# Estimates from a network trained on simulations for real and hypothetical materials

formula	space group	case	method	remark	result
NaSmSe2	R-3m, rhombohedral	native Sm interstitial (Sm_i), under the most favorable growth conditions for the defect	ML-r2SCAN+rVV10 with HSE06 band edges	further charges may be stable	formation energy with the Fermi level at midgap 1.03 eV
AlAsO(BO3)	Pnma	-	ML-r2SCAN+U	-	E_f -2.36 eV/atom
BaLi2SnSe4	Ama2, orthorhombic	neutral missing Li atom (VLi), Li-rich limit	ML-r2SCAN	-	E_f 3.27 eV
KRb7B8H32	Cmcm, orthorhombic	native H interstitial (H_i)	ML-r2SCAN with HSE06 band edges	further charges may be stable	E(0/-1) - E_VBM 4.22 eV
La4Si2O7Se3	I41/amd, tetragonal	Se-site P (PSe), under the most favorable growth conditions for the defect	ML-r2SCAN with HSE06 band edges	further charges may be stable	formation energy with the Fermi level at midgap 1.45 eV
KBe2ScF8	C2/m	-	ML-r2SCAN	-	static dielectric constant 5.50
Cs2(SH)(SeH)	P42/m, tetragonal	(101) slab	ML-r2SCAN+rVV10	-	ionization energy 4.48 eV
Y6Mn25S27	P-4m2, tetragonal	neutral missing Y atom (VY), Y-rich limit	ML-r2SCAN	-	E_f 2.70 eV
amorphous In86Cr14 oxide	-	-	ML-r2SCAN+rVV10	a learned potential made the glass	Young's modulus of elasticity 104 GPa
amorphous W46B44Si10	-	-	ML-r2SCAN	a learned potential made the glass	mass density ρm 13.32 g/cm^3
Pb(111) on YAlO3(010) (orthorhombic perovskite structure)	-	-	ML-r2SCAN+rVV10 with HSE06 band edges	-	electron barrier height 3.70 eV
I4/mmm WSi2(110) on Fm-3m PbS(111)	-	-	ML-r2SCAN+rVV10	this method failed a lab check	interface separation energy 0.86 J m-2
FeSn2	Fm-3m	(111) surface	an ML model of the study of adsorption in HSE06+D4 (starting from r2SCAN+rVV10's structures)	-	O* adsorption energy ΔE_ads (hybrid DFT, HSE06+D4) 0.73 eV
CdAl4As4S	R3m, rhombohedral	(11-20) slab, from the bulk band edges	ML-r2SCAN	-	ionization energy 5.59 eV
Cs10Sn3Ge2P10	Cmm2, orthorhombic	H in an interstitial position (H_i)	an ML model of the study of a defect (r2SCAN+rVV10, against HSE06's band edges)	further charges may be stable	defect formation energy E_f (EF at midgap, most favorable chemical potentials) 0.91 eV
boron arsenate (BAsO4)	P3121, trigonal	O-site C (CO), under the most favorable growth conditions for the defect	ML-r2SCAN with HSE06 band edges	further charges may be stable	formation energy with the Fermi level at midgap 6.96 eV